Machine-learning estimates, not calculations

[ML-predicted HSE06] zinc blende Si0.5Ge0.5, calcium–nickel defect pair (Ca_Ge–Ni_i), ordered arrangement of the alloy atoms (remark: shallow levels aren't counted): (-/2-) CTL above the VBM = 0.89 eV
[ML-estimated HSE06] Si [Fd-3m], Ti migration by the interstitial mechanism, diamond-cubic, charge -1: migration barrier = 1.79 eV
[estimated HSE06] monoclinic HfO2 [P21/c, monoclinic], copper–lanthanum defect pair (Cu_Hf–La_Hf) (remark: shallow levels aren't counted): (-/2-) CTL below the CBM = 4.18 eV
[ML-predicted HSE06] diamond (C), nitrogen–antimony defect pair (N_C–Sb_C): binding energy E_b (positive means attraction) for p-type limit, E_F = E_v = -0.23 eV